| formula | theory | remark | result |
|---|---|---|---|
| Si with an amorphous Tm2O3 overlayer | ML-r2SCAN with hybrid band edges | a learned potential made the glass; this method failed a lab check; 4f levels left out | conduction band offset (CBO, Tm2O3 relative to Si) 1.6 eV |
| GaN with an amorphous Pr0.7Ge0.3O1.65 overlayer | ML-r2SCAN with hybrid band edges | a learned potential made the glass; this method failed a lab check; 4f levels left out | conduction band offset (CBO, Pr0.7Ge0.3O1.65 relative to GaN) 1.6 eV |